Surrogate-model predictions

orthorhombic CaAg (010) covered by tetragonal Hf2Si (001) by ML-estimated r²SCAN+rVV10 => work of separation 1.92 J/m²
Fe (110) on calcite-structured MgCO3 (10−14) by ML-estimated r²SCAN+rVV10 (remark: this method failed a lab check: a work of adhesion's change between two substrates) => work of separation 0.64 J/m²
α-BaCu2S2 (001) covered by hexagonal Ru (0001) by ML-estimated r²SCAN+rVV10 (remark: this method failed a lab check: work of separation) => work of separation 2.69 J/m²
P63/mmc Os(0001) on Pmmn RuB2(001) by ML-estimated r²SCAN+rVV10 => work of separation 4.26 J/m²
cubic Laves phase YPt2 (111) covered by cubic YIr2 (111) by ML-estimated r²SCAN+rVV10 => work of separation 4.86 J/m²
Fd-3m ZrMo2(111) on I4/mmm TiAl3(001) by ML-estimated r²SCAN+rVV10 => work of separation 4.58 J/m²
orthorhombic Sr2SnS4 (100) covered by trigonal SiTe2 (0001) by ML-estimated r²SCAN+rVV10 (remark: this method failed a lab check: work of separation) => work of separation 0.27 J/m²
α-Ga (100) covered by orthorhombic CaAg (001) by ML-estimated r²SCAN+rVV10 => work of separation 1.78 J/m²
P63/mmc Ti(10-11) on P4/mbm Nb3B2(111) by ML-estimated r²SCAN+rVV10 => work of separation 5.32 J/m²
R-3m Sb2Te3(0001) on P-3m1 Li2CeN2(0001) by ML-estimated r²SCAN+rVV10 => work of separation 0.47 J/m²
hexagonal BN (0001) covered by hexagonal Ru (10-10) by ML-estimated r²SCAN+rVV10 (remark: this method failed a lab check: work of separation) => work of separation 0.61 J/m²
tetragonal Ti2N (110) covered by TiSi2 (021) (Cmcm) by ML-estimated r²SCAN+rVV10 => work of separation 4.05 J/m²